Surrogate-model predictions

tetragonal WB(112) grown on cubic YSe(100) by ML-r²SCAN+rVV10 => work per unit area to separate the interface into two free surfaces 2.09 J m-2
tetragonal Ti₂N(110) grown on cubic VN(100) by ML-r²SCAN+rVV10 => work per unit area to separate the interface into two free surfaces 3.97 J m-2
tetragonal V₈N(110) grown on fcc Co(100) by ML-r²SCAN+rVV10 => work per unit area to separate the interface into two free surfaces 4.71 J m-2
orthorhombic GeSe(100) grown on monoclinic Te₂O₅(100) by ML-r²SCAN+rVV10 => work per unit area to separate the interface into two free surfaces 1.28 J m-2
tetragonal TaTe₄(100) grown on orthorhombic NbB(010) by ML-r²SCAN+rVV10 => work per unit area to separate the interface into two free surfaces 2.83 J m-2
Ta(110)/YAlO₃(001) by ML-r²SCAN+rVV10 (remark: this method failed a lab check: a work of adhesion's change between two substrates) => reversible work per unit area to separate the interface into two free surfaces 2.12 J m-2
Zn(0001) on LaInO3(001) (orthorhombic perovskite structure) by ML-r²SCAN+rVV10 (remark: this method failed a lab check: a work of adhesion's change between two substrates) => reversible work per unit area to separate the interface into two free surfaces 0.93 J m-2
L12 ScRh₃(111) grown on hexagonal LaCu₂(0001) by ML-r²SCAN+rVV10 => work per unit area to separate the interface into two free surfaces 3.3 J m-2